Estimates for ideal, clean interfaces

Pnma BiCuS₂(001) on top of Fm3̄m NaCl(110) | ML-estimated r²SCAN+rVV10 | work of separation: 0.27 J/m²
I4̄ InPS₄(100) on top of Pnma SnSe(100) | ML-estimated r²SCAN+rVV10 | work of separation: 0.23 J/m²
Ta(110)/Sr-terminated SrVO₃(001) (cubic perovskite structure) | ML-estimated r²SCAN+rVV10 (remark: this method has passed no lab check, and failed one on pairs that react) | work of separation: 1.82 J/m²
Pm3̄m TmTl(111) on top of P3₁21 IrGe₄(0001) | ML-estimated r²SCAN+rVV10 | work of separation: 2.68 J/m²
Cmce Ba₂PdF₆(100) on top of F4̄3m TiPtGe(100) | ML-estimated r²SCAN+rVV10 | work of separation: 1.85 J/m²
I4/mmm La₂BiO₂(103) on top of Cmcm ZrSi₂(010) | ML-estimated r²SCAN+rVV10 | work of separation: 1.82 J/m²
I4/m Ti₄O₅(101) on top of Fd3̄m TiW(111) [bcc (111)] | ML-estimated r²SCAN+rVV10 | work of separation: 4.57 J/m²
I4₁/amd Mo₂N(001) on top of I4̄3d Y₂C₃(100) | ML-estimated r²SCAN+rVV10 | work of separation: 2.41 J/m²
P-31m Ta2N(10-10) on P63/mmc Mg(10-10) | ML-estimated r²SCAN+rVV10 | work of separation: 2.71 J/m²
P6₃/mmc AuSn(101̄0) on top of Pm3̄m HoRh(111) | ML-estimated r²SCAN+rVV10 | work of separation: 2.79 J/m²
F4̄3m CdSe(110) on top of I4̄2d CdSiAs₂(101) | ML-estimated r²SCAN+rVV10 | work of separation: 0.57 J/m²
Imm2 Cu₂SnTe₃(010) on top of R3̄m RbTmS₂(101̄4) | ML-estimated r²SCAN+rVV10 (remark: this method failed a lab check: work of separation) | work of separation: 0.44 J/m²
P4/nmm BaHfN₂(001) on top of P6₃/mmc SrIn₂P₂(0001) | ML-estimated r²SCAN+rVV10 | work of separation: 0.72 J/m²
R-3m KLaS2(10-11) on I-42d ZnSiAs2(110) | ML-estimated r²SCAN+rVV10 | work of separation: 0.3 J/m²
Pm3̄m HfIr₃(100) on top of I4/m Zr₅Te₄(110) | ML-estimated r²SCAN+rVV10 | work of separation: 2.79 J/m²
P4/mmm CoPt(100) on top of Cmcm Pd₃S(111) | ML-estimated r²SCAN+rVV10 | work of separation: 3.42 J/m²
P6₃/mmc Zr₂InN(0001) on top of P3̄m1 PtSe₂(0001) | ML-estimated r²SCAN+rVV10 | work of separation: 2.47 J/m²
F4̄3m AlSb(100) on top of Fm3̄m NaBr(100) | ML-estimated r²SCAN+rVV10 | work of separation: 0.29 J/m²
P4/nmm HfSiS(001) on top of Fm3̄m BaO(100) | ML-estimated r²SCAN+rVV10 (remark: this method failed a lab check: work of separation) | work of separation: 0.44 J/m²
Rh(111)/ZnF₂(110) (rutile structure) | ML-estimated r²SCAN+rVV10 (remark: this method failed a lab check: a work of adhesion's change between two substrates) | work of separation: 0.77 J/m²
Ca(001) on SiC(11−20) (4H structure) | ML-estimated r²SCAN+rVV10 (remark: this method failed its lab check) | work of separation: 2.32 J/m²
Pm3̄m BaZrO₃(100) on top of I4̄ ZnIn₂Te₄(100) | ML-estimated r²SCAN+rVV10 | work of separation: 0.39 J/m²
K(110)/LiTaO₃(112̄0) (lithium niobate structure) | ML-estimated r²SCAN+rVV10 (remark: this method failed a lab check: a work of adhesion's change between two substrates) | work of separation: 0.91 J/m²
Pm3̄m VTc(111) on top of Cmcm BaPdS₂(110) | ML-estimated r²SCAN+rVV10 (remark: this method failed a lab check: work of separation) | work of separation: 2.36 J/m²